Estimates from a network trained on simulations for materials that may not exist.

| Compound | Space group | System | Method | Remark | Result |
|---|---|---|---|---|---|
| Cu3Au (111)–spinel-type ZnAl2O4 (001) interface | - | - | ML-r2SCAN+rVV10 with HSE06 band edges | - | φ_Bn 2.74 eV |
| Pr3Au6Sn5 | Pmmn | - | ML-DFT-r2SCAN | - | enthalpy of formation -0.67 eV atom⁻¹ |
| O (10-10) [P3121] with an Ag2SiO3 (011) overlayer | - | - | ML-r2SCAN+rVV10 | this method failed a lab check | work of separation per unit area 1.16 J/m^2 |
| (02-21)-oriented CsInF6 surface | R-3 | from the bulk band edges | ML-DFT-r2SCAN | - | ionization potential (IP) 9.73 eV |
| Bi-doped Ag at 750 K | - | - | ML-DFT-r2SCAN | - | free energy change per solute atom on segregation from the bulk to grain boundaries -0.31 eV |
| Ag2HgSnF8 | P-1 | - | ML-DFT-r2SCAN | - | ε_∞ 2.87 |
| Cu2Sb/Si (001) interface, with Zn segregation | - | - | ML-DFT-r2SCAN | - | interface energy per unit area 0.64 J/m^2 |
| Al0.625In0.375P/Al0.9375Ga0.0625As0.8125Sb0.1875 heterostructure on GaAs(110) | - | - | ML-HSE06 + spin-orbit coupling | this method failed a lab check | valence band step from Al0.9375Ga0.0625As0.8125Sb0.1875 to In0.375Al0.625P -0.70 eV |
| BaCr on amorphous Al2O3 with 4.5 O/nm² between them | - | - | ML-DFT-r2SCAN | a learned potential made the glass; this method failed a lab check | effective metal work function 3.14 eV |
| RhTe/4H-SiC (000-1) interface | - | - | ML-DFT-r2SCAN | - | interface energy per unit area 0.76 J/m^2 |
| Li2TlMnBr8 | P-1 | - | ML-r2SCAN+U | - | electron band mass 1.37 m_e |
| MgTiN2 | P4/nmm | phosphorus substitutional on nitrogen | ML-r2SCAN with HSE06 band edges | further charges may be stable | trap level E_t − E_v (0/+1) 0.58 eV |